Machine-learning estimates, not calculations

* Fm-3m Pt(100) on Pa-3 PdSb2(100): ML-predicted r2SCAN+rVV10 work per unit area to separate the interface into two free surfaces 2.97 J/m2
* R-3 MgTiO3(01-12) on Fm-3m HfO2(111): ML-predicted r2SCAN+rVV10 work per unit area to separate the interface into two free surfaces 1.33 J/m2
* Fd-3m LuIr2(111) on P63/mmc MoTe2(0001): ML-predicted r2SCAN+rVV10 (remark: this method failed a lab check: work of separation) work per unit area to separate the interface into two free surfaces 1.43 J/m2
* Pm-3m YbHg(111) on Immm Ti3B4(001): ML-predicted r2SCAN+rVV10 work per unit area to separate the interface into two free surfaces 2.06 J/m2
* I-43d Sc4C3(110) on Pnma Sr3SiO(100): ML-predicted r2SCAN+rVV10 work per unit area to separate the interface into two free surfaces 1.86 J/m2
* X2 oxyorthosilicate-type Y2SiO5(001) with an AgMg(110) overlayer: ML-predicted r2SCAN+rVV10 (remark: this method failed a lab check: a work of adhesion's change between two substrates) reversible work per unit area to separate the interface into two free surfaces 0.94 J/m2
* Im-3m W(111) on Pnma Sb2Se3(100): ML-predicted r2SCAN+rVV10 (remark: this method failed a lab check: work of separation) work per unit area to separate the interface into two free surfaces 2.57 J/m2
* P6222 NbGe2(10-11) on P63/m Nb3Te4(10-10): ML-predicted r2SCAN+rVV10 work per unit area to separate the interface into two free surfaces 1.38 J/m2
* Cmcm ScGe2(010) on Pm-3m TbZn(100): ML-predicted r2SCAN+rVV10 work per unit area to separate the interface into two free surfaces 2.86 J/m2
* Fm-3m ScSe(100) on Fm-3m ZrB12(100): ML-predicted r2SCAN+rVV10 work per unit area to separate the interface into two free surfaces 2.45 J/m2
* P6/mmm NbAu2(11-20) on P4/nmm ZrSiS(001): ML-predicted r2SCAN+rVV10 work per unit area to separate the interface into two free surfaces 1.37 J/m2
* Fm-3m Pt(111) on Fm-3m Na2Te(111): ML-predicted r2SCAN+rVV10 (remark: this method failed a lab check: work of separation) work per unit area to separate the interface into two free surfaces 1.07 J/m2
* P63/mmc Re(0001) on I4/mcm V5Si3(110): ML-predicted r2SCAN+rVV10 work per unit area to separate the interface into two free surfaces 5.43 J/m2
* Pm-3n Nb3Ge(100) on R-3m B(01-12): ML-predicted r2SCAN+rVV10 (remark: this method failed a lab check: work of separation) work per unit area to separate the interface into two free surfaces 5.37 J/m2
* P21/m TiS3(10-1) on F-43m SiC(110): ML-predicted r2SCAN+rVV10 work per unit area to separate the interface into two free surfaces 1.22 J/m2
* Fm-3m LaH2(111) on P-1 In4Sn3O12(001): ML-predicted r2SCAN+rVV10 (remark: this method failed a lab check: work of separation) work per unit area to separate the interface into two free surfaces 2.85 J/m2
* Fm-3m Co2FeSi(110) on Fm-3m SrF2(110): ML-predicted r2SCAN+rVV10 (remark: this method failed a lab check: work of separation) work per unit area to separate the interface into two free surfaces 0.98 J/m2
* CrB-type VB(101) with a Ni(111) overlayer: ML-predicted r2SCAN+rVV10 (remark: this method has passed no lab check, and failed one on pairs that react) reversible work per unit area to separate the interface into two free surfaces 4.37 J/m2
* C2/m TaAs2(10-1) on P212121 Ag2SiO3(010): ML-predicted r2SCAN+rVV10 (remark: this method failed a lab check: work of separation) work per unit area to separate the interface into two free surfaces 1.31 J/m2
* Fm-3m NaBr(100) on I4/mmm Ca2ZnN2(001): ML-predicted r2SCAN+rVV10 work per unit area to separate the interface into two free surfaces 0.35 J/m2
* P-3m1 SiTe2(0001) on Pm-3m FeRh(111): ML-predicted r2SCAN+rVV10 work per unit area to separate the interface into two free surfaces 2.33 J/m2
* F-43m NiMnSb(111) on P63/mmc Na3As(0001): ML-predicted r2SCAN+rVV10 (remark: this method failed a lab check: work of separation) work per unit area to separate the interface into two free surfaces 1.07 J/m2
* P4/mmm Ba2Nb5O9(001) on P6/mmm NbAu2(11-20): ML-predicted r2SCAN+rVV10 work per unit area to separate the interface into two free surfaces 1.69 J/m2
* P21/c Co2Al9(101) on P63mc GaN(10-10): ML-predicted r2SCAN+rVV10 (remark: this method failed a lab check: work of separation) work per unit area to separate the interface into two free surfaces 2.45 J/m2
* I41/amd TiO2(112) on Pm-3m SrTiO3(110): ML-predicted r2SCAN+rVV10 work per unit area to separate the interface into two free surfaces 1.59 J/m2
* Ama2 Sr2GeSe4(010) on Ama2 Sr2SnS4(010): ML-predicted r2SCAN+rVV10 work per unit area to separate the interface into two free surfaces 1.11 J/m2
* Pm-3m YbIn(111) on Cmcm TiSi2(001): ML-predicted r2SCAN+rVV10 work per unit area to separate the interface into two free surfaces 1.99 J/m2
* Fd-3m YIr2(110) on Cmc21 Gd3GaO6(110): ML-predicted r2SCAN+rVV10 (remark: this method failed a lab check: work of separation) work per unit area to separate the interface into two free surfaces 2.05 J/m2
* R-3m LiRhO2(0001) on R-3c PrAlO3(0001): ML-predicted r2SCAN+rVV10 work per unit area to separate the interface into two free surfaces 1.35 J/m2
* P-421m BaS3(100) on Fm-3m MgSe(100): ML-predicted r2SCAN+rVV10 work per unit area to separate the interface into two free surfaces 0.38 J/m2
* I4/mcm Mo5Si3(110) on I4/mcm TiSb2(110): ML-predicted r2SCAN+rVV10 work per unit area to separate the interface into two free surfaces 2.59 J/m2
* rock salt-type LiF(001) with a RuAl(110) overlayer: ML-predicted r2SCAN+rVV10 (remark: this method failed a lab check: a work of adhesion's change between two substrates) reversible work per unit area to separate the interface into two free surfaces 0.35 J/m2